Ti2NiGa8 (P4/mmm, no. 123); ML-r²SCAN; root-mean-square Fermi velocity 5.49 ×10⁵ m/s
Er8Os5Cu3 (Pm-3m, no. 221); ML-r²SCAN; root-mean-square Fermi velocity 5.36 ×10⁵ m/s
Rh8PdPt2 (C2/m, no. 12); ML-r²SCAN; root-mean-square Fermi velocity 4.11 ×10⁵ m/s
Sc6Ga3Fe2Sn (C2); ML-r²SCAN; root-mean-square Fermi velocity 2.39 ×10⁵ m/s
Ti8Mn6Nb3MoC6 (Pmmm, no. 47); ML-r²SCAN; root-mean-square Fermi velocity 2.48 ×10⁵ m/s
CrAgAu2 (Cm); ML-r²SCAN; root-mean-square Fermi velocity 7.13 ×10⁵ m/s
PuRhIn (P-62m, no. 189); ML-r²SCAN; root-mean-square Fermi velocity 1.70 ×10⁵ m/s
La20Y3Pu2Se14S21 (P3m1, no. 156); ML-r2SCAN+rVV10; root-mean-square Fermi velocity 1.35 ×10⁵ m/s
Hf3VO (Pm-3m); ML-r²SCAN; root-mean-square Fermi velocity 3.93 ×10⁵ m/s
TiGa2 (Cmcm, no. 63); ML-r²SCAN; root-mean-square Fermi velocity 4.79 ×10⁵ m/s
LaMgOs6 (P4/mmm, no. 123); ML-r²SCAN; root-mean-square Fermi velocity 3.23 ×10⁵ m/s
Na3Sr12Zr3Ti16N21O6 (Cmcm, no. 63); ML-r²SCAN; root-mean-square Fermi velocity 3.05 ×10⁵ m/s